crystal  space group  theory  Debye temperature [K]
AsPd4  No. 114  ML-r2SCAN  248
Cu6O5Rb4  No. 190  ML-r2SCAN  183
Rh5Ru  No. 65  ML-r2SCAN  523
Al2O2Tm5  No. 74  ML-r2SCAN  279
BaNiZn2  No. 191  ML-r2SCAN  215
Cu3F15MgSb2  No. 2  ML-r²SCAN+U+rVV10  272
AlBaGa2Ge  No. 44  ML-r2SCAN  279
F4NiTi  No. 60  ML-r²SCAN+U  453
HfIrO6Sr  No. 149  ML-r2SCAN  336
Co2Fe3VO8  C2/m  ML-r²SCAN+U  553
AuO24Y12Yb3  No. 5  ML-r2SCAN  434
Co5TaV6  No. 164  ML-r2SCAN  472